Estimated by a model fitted to DFT

Task: estimate the ML-r2SCAN+rVV10 result for Sr(111) on TiSi2(111) (C54 structure) (remark: this method has passed no lab check, and failed one on pairs that react).
Answer: work of separation 1.81 J/m²

Task: estimate the ML-r2SCAN+rVV10 result for CaCd2Sb2 (0001)/potassium hexachloroplatinate (111).
Answer: work of separation 0.5 J/m²

Q: What does ML-r2SCAN+rVV10 give for ScPd3 (100)/gadolinium antimonide (100)?
A: The work of separation is 2.66 J/m².

Q: What does ML-r2SCAN+rVV10 give for copper disulfide (110)/HfGeTe4 (010) (remark: this method failed a lab check: work of separation)?
A: The work of separation is 0.31 J/m².

Q: What does ML-r2SCAN+rVV10 give for VNi3 (112)/CaAgAs (10-10) (remark: this method failed a lab check: work of separation)?
A: The work of separation is 2.76 J/m².

Q: What does ML-r2SCAN+rVV10 give for tin (100) deposited on diniobium carbide (0001) (remark: this method has passed no lab check, and failed one on pairs that react)?
A: The work of separation is 3.26 J/m².

Q: What does ML-r2SCAN+rVV10 give for zirconium disulfide (0001)/magnesium stannide (110)?
A: The work of separation is 0.57 J/m².

Q: What does ML-r2SCAN+rVV10 give for zirconium monogermanide (110)/cobalt sulfarsenide (010) (remark: this method failed a lab check: work of separation)?
A: The work of separation is 1.9 J/m².

Q: What does ML-r2SCAN+rVV10 give for nickel monoaluminide (111)/nickel germanide (101)?
A: The work of separation is 3.33 J/m².

Task: estimate the ML-r2SCAN+rVV10 result for Cu3Au (110)/hafnium carbide (100).
Answer: work of separation 2.41 J/m²

Task: estimate the ML-r2SCAN+rVV10 result for ScPt3 (100)/Nb4O5 (100).
Answer: work of separation 3.95 J/m²

Q: What does ML-r2SCAN+rVV10 give for P63/mmc Zr2InN(0001) on I4/mcm Ta2B(211)?
A: The work of separation is 4.6 J/m².

Q: What does ML-r2SCAN+rVV10 give for lead (111) deposited on titanium monoboride (101) (remark: this method has passed no lab check, and failed one on pairs that react)?
A: The work of separation is 1.94 J/m².

Task: estimate the ML-r2SCAN+rVV10 result for zirconium nitride (100)/Cu3Al (001).
Answer: work of separation 2.11 J/m²

Task: estimate the ML-r2SCAN+rVV10 result for monoclinic bismuth vanadate (010)/cesium peroxide (010).
Answer: work of separation 0.68 J/m²

Task: estimate the ML-r2SCAN+rVV10 result for Ge4As2Te7 (0001)/hexagonal boron nitride (0001).
Answer: work of separation 0.27 J/m²

Q: What does ML-r2SCAN+rVV10 give for titanium aluminide (110)/RbSmSe2 (10-14) (remark: this method failed a lab check: work of separation)?
A: The work of separation is 0.98 J/m².

Task: estimate the ML-r2SCAN+rVV10 result for Li2PdO2 (001)/Ba3P4 (010).
Answer: work of separation 0.75 J/m²

Q: What does ML-r2SCAN+rVV10 give for Ir2Si (001)/Pt2Si3 (0001)?
A: The work of separation is 3.51 J/m².

Q: What does ML-r2SCAN+rVV10 give for chromium tetraboride (001)/technetium (0001)?
A: The work of separation is 5.31 J/m².

Q: What does ML-r2SCAN+rVV10 give for Cmcm Fe3Al2Si4(010) on Pmmn Cu3Sn(100)?
A: The work of separation is 2.49 J/m².

Q: What does ML-r2SCAN+rVV10 give for cesium chloride (100)/zinc selenide (100)?
A: The work of separation is 1.03 J/m².

Q: What does ML-r2SCAN+rVV10 give for Ru7B3 (0001)/magnesium chloride (0001) (remark: this method failed a lab check: work of separation)?
A: The work of separation is 0.61 J/m².

Q: What does ML-r2SCAN+rVV10 give for titanium digermanide (010)/calcium bromide (110) (remark: this method failed a lab check: work of separation)?
A: The work of separation is 0.37 J/m².

Q: What does ML-r2SCAN+rVV10 give for AlB2-type yttrium disilicide (11-20)/strontium tungstate (112) (remark: this method failed a lab check: work of separation)?
A: The work of separation is 0.75 J/m².

Task: estimate the ML-r2SCAN+rVV10 result for trinickel diselenide (01-12)/Co2MnGe (110).
Answer: work of separation 2.41 J/m²

Task: estimate the ML-r2SCAN+rVV10 result for calcium (110)/titanium (10-11).
Answer: work of separation 1.75 J/m²

Task: estimate the ML-r2SCAN+rVV10 result for Fm-3m NbN(100) on Fm-3m Tl2PtCl6(100) (remark: this method failed a lab check: work of separation).
Answer: work of separation 0.63 J/m²

Task: estimate the ML-r2SCAN+rVV10 result for SrTl (110)/SrTiN2 (001) (remark: this method failed a lab check: work of separation).
Answer: work of separation 0.7 J/m²

Q: What does ML-r2SCAN+rVV10 give for AuZn (110)/CaSnF6 (01-12) (remark: this method failed a lab check: work of separation)?
A: The work of separation is 0.46 J/m².

Task: estimate the ML-r2SCAN+rVV10 result for Pbcn Mo2C(010) on P-1 Ca2V2O7(101) (remark: this method failed a lab check: work of separation).
Answer: work of separation 1.89 J/m²

Q: What does ML-r2SCAN+rVV10 give for Im-3m Fe(110) on Pm-3m Ba3SnO(110)?
A: The work of separation is 1.11 J/m².